- Br in Cu at 500 K: ML-DFT (r2SCAN) ΔG_seg (bulk → GB) -1.2 eV
- S impurity in W at T = 700 K: ML-DFT (r2SCAN) ΔG_seg (bulk → GB) -2.9 eV
- Cd in Al at 900 K: ML-DFT (r2SCAN) ΔG_seg (bulk → GB) -0.4 eV
- Zr impurity in Ru at T = 750 K: ML-DFT (r2SCAN) ΔG_seg (bulk → GB) -0.6 eV
- Ti impurity in Au at T = 500 K: ML-DFT (r2SCAN) ΔG_seg (bulk → GB) -0.1 eV
- Ca in Cu at 500 K: ML-DFT (r2SCAN) ΔG_seg (bulk → GB) -1.4 eV
- Bi in Cu at 750 K: ML-DFT (r2SCAN) ΔG_seg (bulk → GB) -1.0 eV
- La in Ti at 550 K: ML-DFT (r2SCAN) ΔG_seg (bulk → GB) -0.4 eV
- Se impurity in Al at T = 550 K: ML-DFT (r2SCAN) ΔG_seg (bulk → GB) -0.9 eV
- S impurity in Al at T = 700 K: ML-DFT (r2SCAN) ΔG_seg (bulk → GB) -1.0 eV
- Mn impurity in Al at T = 550 K: ML-DFT (r2SCAN) ΔG_seg (bulk → GB) -0.1 eV
- Be impurity in Rh at T = 850 K: ML-DFT (r2SCAN) ΔG_seg (bulk → GB) -0.6 eV